# Output of a DFT surrogate for possibly hypothetical materials (not first-principles results)

Task: estimate the ML-r2SCAN, quasi-harmonic to first order result for MgMn2 in P-3m1, No. 164.
Answer: r²SCAN orientation-averaged coefficient of linear thermal expansion at 300 K 18.1 ppm/K

Task: estimate the ML-r2SCAN, quasi-harmonic to first order result for Ta11In4 in P2/m, No. 10.
Answer: r²SCAN orientation-averaged coefficient of linear thermal expansion at 300 K 7.2 ppm/K

Task: estimate the ML-r2SCAN, quasi-harmonic to first order result for NbNiIr in Pnma, No. 62.
Answer: r²SCAN orientation-averaged coefficient of linear thermal expansion at 300 K 7.8 ppm/K

Task: estimate the ML-r2SCAN, quasi-harmonic to first order result for LaZn2FeB3O9 in C2/c, No. 15.
Answer: r²SCAN orientation-averaged coefficient of linear thermal expansion at 300 K 6.7 ppm/K

Q: What does ML-r2SCAN+rVV10 give for Al25In8As33 in C2/m, No. 12?
A: The mean linear CTE at 300 K is 4.4 ppm/K.

Q: What does ML-r²SCAN give for TiNb4Cu3N8 in C2/m, No. 12?
A: The mean linear CTE at 300 K is 9.5 ppm/K.

Task: estimate the ML-r2SCAN, quasi-harmonic to first order result for Al4SbBa3 in P63/mmc, No. 194.
Answer: r²SCAN orientation-averaged coefficient of linear thermal expansion at 300 K 15.7 ppm/K

Q: What does ML-r²SCAN give for Ni42B12PdRh3 in Fm-3m, No. 225?
A: The mean linear CTE at 300 K is 10.2 ppm/K.

Q: What does ML-r²SCAN give for NdBiO3 in R3c, No. 161?
A: The mean linear CTE at 300 K is 6.3 ppm/K.

Task: estimate the ML-r²SCAN result for MgHgS2 in P3m1, No. 156.
Answer: mean linear CTE at 300 K 4.4 ppm/K

Q: What does ML-r2SCAN+rVV10, quasi-harmonic to first order give for Ba4BiOTe in Cmcm, No. 63?
A: The r²SCAN orientation-averaged coefficient of linear thermal expansion at 300 K is 17.9 ppm/K.

Task: estimate the ML-r2SCAN, quasi-harmonic to first order result for Rh2Ba6Zn3Si2 in I-43m, No. 217.
Answer: r²SCAN orientation-averaged coefficient of linear thermal expansion at 300 K 15.6 ppm/K

Q: What does ML-r²SCAN give for Cs4RbYb2Sb3P2 in I41md, No. 109?
A: The mean linear CTE at 300 K is 22.5 ppm/K.

Task: estimate the ML-r²SCAN result for Mn3BaC in Pm-3m, No. 221.
Answer: mean linear CTE at 300 K 12.2 ppm/K

Q: What does ML-r2SCAN, quasi-harmonic to first order give for Na3SbO3 in I-43m, No. 217?
A: The r²SCAN orientation-averaged coefficient of linear thermal expansion at 300 K is 19.5 ppm/K.

Q: What does ML-r2SCAN, quasi-harmonic to first order give for Ca3SeO6 in P21/c, No. 14?
A: The r²SCAN orientation-averaged coefficient of linear thermal expansion at 300 K is 9.7 ppm/K.